Machine-learning estimates for real and hypothetical materials.

AlCa2InO5 (Cmc21, orthorhombic) by ML-r²SCAN → hole effective mass mh* 3.6 mₑ
Dy4GeO8 (Pnma, orthorhombic) by ML-r²SCAN → hole effective mass mh* 2.30 mₑ
Au2CdO8Sr4 (I4/mmm, tetragonal) by ML-r²SCAN → hole effective mass mh* 1.37 mₑ
Ag2PO3F (C2/c) by ML-r²SCAN → hole effective mass mh* 4.1 mₑ
CsF5Sn (Imma, orthorhombic) by ML-r²SCAN → hole effective mass mh* 10.1 mₑ
C10H8I3InO2 (P-1) by ML-r2SCAN+rVV10 → hole effective mass mh* 3.6 mₑ
MgO3Pd (C2/c, monoclinic) by ML-r²SCAN → hole effective mass mh* 2.73 mₑ
Li4SiSnTe6 (Cmc21, orthorhombic) by ML-r2SCAN+rVV10 → hole effective mass mh* 0.91 mₑ
BiLi6Sb (R-3m, rhombohedral) by ML-r²SCAN → hole effective mass mh* 0.39 mₑ
Ba5K3Li2Np5O20 (Cm, monoclinic) by ML-r²SCAN → hole effective mass mh* 18.0 mₑ
Lu2O6U (P2/c, monoclinic) by ML-r²SCAN → hole effective mass mh* 2.94 mₑ
CoO6SbSr2 (P21/c, monoclinic) by ML-r2SCAN+U → hole effective mass mh* 1.65 mₑ
F7H8N2Pa (P1, triclinic) by ML-r2SCAN+rVV10 → hole effective mass mh* 9.5 mₑ
CaGe7N10 (Pc, monoclinic) by ML-r²SCAN → hole effective mass mh* 4.5 mₑ
MnP3Rb2S9Ti2 (P1, triclinic) by ML-r2SCAN+rVV10 → hole effective mass mh* 6.7 mₑ
As2CsS4 (P-1, triclinic) by ML-r2SCAN+rVV10 → hole effective mass mh* 1.45 mₑ
Lu2PbS4 (C222, orthorhombic) by ML-r2SCAN+rVV10 → hole effective mass mh* 0.76 mₑ
Sr3Ca7Zr6P2O19 (P-1) by ML-r²SCAN → hole effective mass mh* 1.29 mₑ
Be2MgO3 (P-3m1, trigonal) by ML-r²SCAN → hole effective mass mh* 1.90 mₑ
Bi2(HPO3)3 (P63/m) by ML-r²SCAN → hole effective mass mh* 2.26 mₑ
Br4Dy3LaO4 (Amm2, orthorhombic) by ML-r2SCAN+rVV10 → hole effective mass mh* 1.75 mₑ
Sr3Hg3(PO4)4 (P21/c) by ML-r²SCAN → hole effective mass mh* 5.2 mₑ
BiGa2Se4 (P4/nnc, tetragonal) by ML-r2SCAN+rVV10 → hole effective mass mh* 1.46 mₑ
BiGaIn2S6 (C2/c, monoclinic) by ML-r2SCAN+rVV10 → hole effective mass mh* 1.66 mₑ